Zr3Rh5 (Cmcm) | ML-DFT-r2SCAN | phonon-limited resistivity at 300 K: 54 μΩ cm
Mo8P5/SiGe(110) stack | ML-DFT-r2SCAN | interface energy: 1.19 J/m²